Estimated by a model fitted to DFT

Fm-3m ScSb(100) on P63/mmc Al5C3N(0001) by surrogate r²SCAN+rVV10 (remark: this method failed a lab check: work of separation) → work of separation 0.7 J/m²
Nb (100) on Th2N2Te (103) by surrogate r²SCAN+rVV10 (remark: this method failed a lab check: work of separation) → work of separation 2.12 J/m²
K (110)/BaO (110) interface by surrogate r²SCAN+rVV10 (remark: this method failed a lab check: a work of adhesion's change between two substrates) → work of separation 0.58 J/m²
C2/c SnNb2O6(100) on R-3c Ga2O3(01-12) by surrogate r²SCAN+rVV10 → work of separation 0.84 J/m²
Fm-3m HgPo(110) on Pnma MoGe2(001) by surrogate r²SCAN+rVV10 → work of separation 2.07 J/m²
Y4C5 (010) on CuGaS2 (110) by surrogate r²SCAN+rVV10 (remark: this method failed a lab check: work of separation) → work of separation 1.77 J/m²
P42/mnm MgF2(101) on P-3m1 Mg3Sb2(0001) by surrogate r²SCAN+rVV10 → work of separation 0.69 J/m²
Ti2O3 (11-20) on Y4C5 (010) by surrogate r²SCAN+rVV10 → work of separation 2.02 J/m²
CoSi2 (111) on BaSnF6 (01-12) by surrogate r²SCAN+rVV10 (remark: this method failed a lab check: work of separation) → work of separation 0.57 J/m²
TiSi2 (001) (Fddd) on hexagonal CdSe (10-10) by surrogate r²SCAN+rVV10 (remark: this method failed a lab check: work of separation) → work of separation 1.06 J/m²
Ta2Ni (110) on PrB6 (111) by surrogate r²SCAN+rVV10 → work of separation 3.98 J/m²
RhTe (10-10) on YPtSb (110) by surrogate r²SCAN+rVV10 (remark: this method failed a lab check: work of separation) → work of separation 1.18 J/m²